Predictions of a model fitted to DFT for materials that may not exist (not calculations).

When CaPdF6(01-12) on top of CaTiO3(010) is calculated with ML-r²SCAN+rVV10 (remark: this method failed a lab check), the separation work is 1.07 J m-2.

When ScB2(11-20) on top of triclinic HfZrO4(001) [baddeleyite (001)] is calculated with ML-r²SCAN+rVV10 (remark: this method failed a lab check), the separation work is 2.47 J m-2.

When Mg(0001) on top of BaSnO3(100), lattice match 3 is calculated with ML-r²SCAN+rVV10 (remark: this method failed a lab check), the separation work is 2.37 J m-2.

We ran ML-r²SCAN+rVV10 on P21 HfZrO4(001) [ferroelectric hafnia (100)] on Fd-3m ZnGa2O4(100) (remark: this method failed a lab check) and found that its separation work is 2.79 J m-2.

We ran ML-r²SCAN+rVV10 on ThNi2(0001) on top of SrWO4(101), lattice match 2 (remark: this method failed a lab check) and found that its separation work is 0.93 J m-2.

When SrZn2P2(0001) on top of BaSe(100) is calculated with ML-r²SCAN+rVV10 (remark: this method failed a lab check), the separation work is 0.61 J m-2.

When Pnma Cd2GeAs4(100) on Pnma Bi2S3(100) is calculated with ML-r²SCAN+rVV10 (remark: this method failed a lab check), the separation work is 0.38 J m-2.

When CaI2(0001) on top of La2TiO5(100), lattice match 3 is calculated with ML-r²SCAN+rVV10 (remark: this method failed a lab check), the separation work is 0.30 J m-2.